Approximate values from a learned model (not first-principles results).

With ML-r²SCAN, we obtain for KAl<sub>4</sub> (space group I4/mmm, tetragonal) an ω<sub>p</sub> of 4.70 eV.
Calculations on TiRhBi3 (space group Cmmm) with ML-r2SCAN+rVV10 yield a formation energy per atom of -0.24 eV per atom.
With ML-r²SCAN, we obtain for the Mo<sub>2</sub>N/Ge(100) interface an interfacial energy of 1.19 J/m^2.
With ML-r²SCAN, we obtain for Cu<sub>3</sub>Zr/a-HfO<sub>2</sub> (remark: a learned potential made the glass) a work per unit area to separate the interface without relaxation of 2.43 J/m^2.